# A fitted model's guesses for possibly hypothetical materials (not first-principles results)

1L-PdSe2 contacted by Ti2CCl2 by ML-r2SCAN+rVV10 → unrelaxed work of separation 0.22 J/m²
Cs6MnPd12 [R-3] by ML-r2SCAN+rVV10 → formation energy -0.01 eV per atom
ZnCdTe2 [Pmn21], substitutional Ni impurity at the Zn site (NiZn) by ML-DD-RSH-CAM (remark: further charges may be stable) → transition level above valence band (0/-1) 1.51 eV
crystalline Ni3Ir on amorphous SiO2 by ML-DFT (r2SCAN) (remark: a learned potential made the glass) → unrelaxed work of separation 0.69 J/m²
CrO3 [Pbcn], interstitial Cu by ML-hybrid DFT (HSE06) (remark: further charges may be stable) → transition level above valence band (+1/0) 2.51 eV
C4H7N3O3 [P21/c] by ML-r2SCAN+rVV10 → hole mass 7.0 m_e
CdIn4P4Se [R3m], substitutional Fe impurity at the Cd site (FeCd) by ML-r2SCAN+rVV10 with HSE06 band edges (remark: further charges may be stable) → transition level above valence band (+1/0) 0.37 eV
MgGa2SnP2S2 [P41212] by ML-DFT (r2SCAN) → bulk modulus 62 GPa
Hf15Sc10Zn5As12P18 [P1] by ML-DFT (r2SCAN) → formation energy -1.23 eV per atom
Ga [P63/mmc], Au at infinite dilution by ML-DFT (r2SCAN) → heat of solution from its element 0.03 eV
film of hexagonal NbAu2(11-20) on cubic V3Si(100) by ML-r2SCAN+rVV10 (remark: this method failed a lab check) → work of separation 4.28 J/m²
Nb(1 1 0) slab [Im-3m] by ML-DFT (r2SCAN) → work function 4.59 eV
Ra2HIO6 [Cm], K on I's site by ML-DD-RSH-CAM (remark: further charges may be stable) → transition level above valence band (0/-1) 2.61 eV
Ba2InO3F [P4/nmm], substitutional Sn impurity at the In site (SnIn) by ML-r2SCAN with HSE06 band edges (remark: further charges may be stable) → transition level above valence band (+1/0) 3.23 eV
Zr2SiO6(0 0 1) slab [P2/c], from the bulk band edges by ML-hybrid DFT (HSE06) → ionization potential 8.82 eV
junction between In0.3125Ga0.6875P and In0.3125Al0.3125Ga0.375As on a (110) GaAs substrate by ML-HSE06 with spin–orbit coupling (remark: this method failed a lab check) → hole barrier from the first layer into the second -0.42 eV
KGeBTe3S [Imm2] by ML-DFT (r2SCAN) → mean electron effective mass 0.39 electron masses
junction between PbTi0.25Ge0.75O3 and NaSbO3 on a (001) La0.5Bi0.5AlO3 substrate by an ML model of a dielectric-dependent hybrid with spin–orbit coupling (remark: this method failed a lab check) → hole barrier from the first layer into the second 1.99 eV
Sc5AlSn2O11(0 1 0) slab [P-1], from the bulk band edges by ML-DFT (r2SCAN) → ionization potential 5.06 eV
1L-ZrSe2 contacted by Ag(110) by ML-r2SCAN+rVV10 with HSE06 band edges (remark: this method failed a lab check) → electron barrier 0.22 eV
film of cubic VH2(110) on hexagonal SrAgP(0001) by ML-r2SCAN+rVV10 (remark: this method failed a lab check) → work of separation 1.26 J/m²
stack with a mixed oxide of germanium (75%) and vanadium (25%) between amorphous SiO2 and amorphous HfO2 by ML-DFT (r2SCAN) (remark: a learned potential made the glass; this method failed a lab check; the HfO2 is largely crystalline) → threshold shift -0.131 V
SrInSbO5 [C2/c] by ML-DFT (r2SCAN) → predicted band gap 2.45 eV
K2TcF4 [Pm-3m] by ML-DFT (r2SCAN) → formation energy -2.55 eV per atom
RbPb2VBr8 [P-1] by ML-r2SCAN+U+rVV10 → mean electron effective mass 16.1 electron masses
NiAl/ZnO(000-1) stack by ML-r2SCAN with HSE06 band edges (remark: this method failed a lab check) → electron barrier -0.03 eV
R-3m NaRhO2(0001) on P42/mnm GeO2(110) by ML-r2SCAN+rVV10 with HSE06 band edges → valence offset (film less substrate) 2.70 eV
Y2Ir3Cu [R-3m] by ML-r2SCAN, quasi-harmonic to first order → mean linear thermal expansion at 300 K by r2SCAN 9.1 10⁻⁶/K
1L-α-In2Se3 (octahedral In down) contacted by Mg(10-10) by ML-r2SCAN+rVV10 with HSE06 band edges (remark: this method failed a lab check) → electron barrier -0.40 eV
NaWO(P2O7) [P212121] by ML-r2SCAN+U → hole mass 7.8 m_e
Rh(Pt) alloy at 600 K by ML-DFT (r2SCAN) → free energy of segregation to grain boundaries -0.22 eV
MgGe2Te3 [Immm], neutral vacant Ge site (VGe), Ge-rich chemical potentials by ML-r2SCAN+rVV10 → formation energy -0.06 eV